Compound	Symmetry	Case	Functional	Remark	Result
La15TcO16Se4S8	Pmm2	-	ML-r2SCAN	-	bulk modulus B 82 GPa
DyZr5	P-62m	-	ML-r2SCAN	4f levels left out	estimated E_gap 0.00 eV
SmFe2Al	Pmma	-	ML-r2SCAN	-	plasma frequency 3.10 eV
Rb2ZnSiSe4	C2221	-	ML-r²SCAN+rVV10	-	hole effective mass mh* 1.34 mₑ
crystalline Cd on amorphous HfSiO4 with 7 O/nm² between them	-	-	ML-r2SCAN	a learned potential made the glass; this method failed a lab check	EWF 5.13 eV
InAu4	I4/m	(1 2 1) surface	ML-r2SCAN	-	vacuum work function 4.84 eV
RbCuCdSe2	Cmme	-	ML-r2SCAN	-	r2SCAN-calculated ε_inf 5.01
Sc17BrMo3O36	P1	-	ML-r2SCAN	-	bulk modulus B 169 GPa
amorphous yttrium-germanium-arsenic-tellurium (17 at.% Y, 10 at.% Ge, 29 at.% As and 44 at.% Te)	-	-	ML-r²SCAN+D3	a learned potential made the glass	estimated Eg (without band tails) 1.35 eV
Ga3S3N	P63/m	(10-10) surface	ML-r2SCAN	-	surface formation energy 0.48 J/m^2
DyScNi	P4/nmm	(0 0 1) surface	an ML model of the study of adsorption in HSE06+D4 (starting from r²SCAN's structures)	-	CO adsorption energy (HSE06+D4) -3.13 eV
Hf5Si3	P63/mcm	Hf and Si on each other's sites, charge: 0	ML-r2SCAN	-	site-exchange energy for two neighboring atoms 4.92 eV
CaCdSeS	R3m	-	ML-r²SCAN+rVV10	without LO-TO splitting	highest-frequency Γ mode without LO–TO splitting 272 cm⁻¹
LiAuIn2	Fm-3m	(100) surface	ML-r2SCAN	-	vacuum work function 3.74 eV
Ti3Nb10Al4	P-3m1	(01-13) surface	ML-r2SCAN	-	surface formation energy 2.19 J/m^2
P	P63/mmc	dilute Ba solute	ML-r2SCAN	-	solution energy relative to the elemental solute 0.74 eV